## amorphous N62Y26Al12 oxynitride with 10% N
ML-r2SCAN+rVV10 results
remark: a learned potential made the glass
formation energy relative to the pure elements: -2.02 eV/atom

## Fe27Ni13As60 glass
ML-r2SCAN meta-GGA results
remark: a learned potential made the glass
formation energy relative to the pure elements: -0.01 eV/atom

## (ZrO2)0.6(SnO2)0.23(ZnO)0.17 glass
ML-r2SCAN+rVV10 results
remark: a learned potential made the glass
formation energy relative to the pure elements: -2.94 eV/atom

## (SnO2)0.61(SiO2)0.22(WO3)0.17 glass
ML-r2SCAN+rVV10 results
remark: a learned potential made the glass
formation energy relative to the pure elements: -2.04 eV/atom

## (In2O3)0.255(Ga2O3)0.163(HfO2)0.326(SnO2)0.255 glass
ML-r2SCAN+rVV10 results
remark: a learned potential made the glass
formation energy relative to the pure elements: -2.30 eV/atom

## amorphous Sb18Ge8Te74
ML-r2SCAN+rVV10 results
remark: a learned potential made the glass
formation energy relative to the pure elements: 0.06 eV/atom

## (TeO2)0.508(GeO2)0.362(La2O3)0.13 glass
ML-r2SCAN+rVV10 results
remark: a learned potential made the glass
formation energy relative to the pure elements: -1.91 eV/atom

## amorphous Ge55Si7S17Se21
ML-r2SCAN+rVV10 results
remark: a learned potential made the glass
formation energy relative to the pure elements: -0.08 eV/atom

## amorphous Si25As33Se42
ML-r2SCAN+rVV10 results
remark: a learned potential made the glass
formation energy relative to the pure elements: -0.18 eV/atom

## amorphous Na76Hf20Ti4 oxide
ML-r2SCAN+rVV10 results
remark: a learned potential made the glass
formation energy relative to the pure elements: -2.48 eV/atom

## Hf4B59N18H19 glass (2.294 g/cc)
ML-r2SCAN+rVV10 results
remark: a learned potential made the glass
formation energy relative to the pure elements: -0.32 eV/atom

## Hf65Ag9As15Se11 glass
ML-r2SCAN+rVV10 results
remark: a learned potential made the glass
formation energy relative to the pure elements: -0.53 eV/atom

## Si54Te46 glass
ML-r2SCAN+rVV10 results
remark: a learned potential made the glass
formation energy relative to the pure elements: 0.08 eV/atom

## (HfO2)0.7(SiO2)0.18(ZrO2)0.12 glass
ML-r2SCAN+rVV10 results
remark: a learned potential made the glass
formation energy relative to the pure elements: -3.58 eV/atom

## (HfO2)0.523(Al2O3)0.163(ZrO2)0.256(TiO2)0.058 glass
ML-r2SCAN+rVV10 results
remark: a learned potential made the glass
formation energy relative to the pure elements: -3.56 eV/atom

## (SiO2)0.621(B2O3)0.242(CaO)0.137 glass
ML-r2SCAN+rVV10 results
remark: a learned potential made the glass
formation energy relative to the pure elements: -2.85 eV/atom

## Si0.87Ta0.13O1.502N0.375 glass
ML-r2SCAN+rVV10 results
remark: a learned potential made the glass
formation energy relative to the pure elements: -2.51 eV/atom

## Sn5Ge22Se73 glass
ML-r2SCAN+rVV10 results
remark: a learned potential made the glass
formation energy relative to the pure elements: -0.16 eV/atom

## In3Te14Se83 glass
ML-r2SCAN+rVV10 results
remark: a learned potential made the glass
formation energy relative to the pure elements: 0.06 eV/atom

## amorphous Si54Y46 oxide
ML-r2SCAN+rVV10 results
remark: a learned potential made the glass
formation energy relative to the pure elements: -3.40 eV/atom

## Ga16Ge54Te17S13 glass
ML-r2SCAN+rVV10 results
remark: a learned potential made the glass
formation energy relative to the pure elements: -0.04 eV/atom

## amorphous Ta37S44Te19
ML-r2SCAN+rVV10 results
remark: a learned potential made the glass
formation energy relative to the pure elements: -0.73 eV/atom

## amorphous Ni78W9Zr13
ML-r2SCAN meta-GGA results
remark: a learned potential made the glass
formation energy relative to the pure elements: -0.09 eV/atom

## Ag4Ge50Te14Se32 glass
ML-r2SCAN+rVV10 results
remark: a learned potential made the glass
formation energy relative to the pure elements: -0.02 eV/atom

## (SiO2)0.76(SnO2)0.24 glass
ML-r2SCAN+rVV10 results
remark: a learned potential made the glass
formation energy relative to the pure elements: -2.62 eV/atom

## YO0.629N0.581 glass
ML-r2SCAN+rVV10 results
remark: a learned potential made the glass
formation energy relative to the pure elements: -2.64 eV/atom

## La27Te73 glass
ML-r2SCAN+rVV10 results
remark: a learned potential made the glass
formation energy relative to the pure elements: -0.87 eV/atom

## Ge49Te38Se13 glass
ML-r2SCAN+rVV10 results
remark: a learned potential made the glass
formation energy relative to the pure elements: 0.02 eV/atom

## (Ta2O5)0.93(Al2O3)0.07 glass
ML-r2SCAN+rVV10 results
remark: a learned potential made the glass
formation energy relative to the pure elements: -3.04 eV/atom

## (In2O3)0.496(WO3)0.347(Ta2O5)0.157 glass
ML-r2SCAN+rVV10 results
remark: a learned potential made the glass
formation energy relative to the pure elements: -2.20 eV/atom

## (ZnO)0.473(Ga2O3)0.183(SnO2)0.343 glass
ML-r2SCAN+rVV10 results
remark: a learned potential made the glass
formation energy relative to the pure elements: -1.77 eV/atom

## Si0.8Nb0.2O0.646N0.969 glass
ML-r2SCAN+rVV10 results
remark: a learned potential made the glass
formation energy relative to the pure elements: -1.74 eV/atom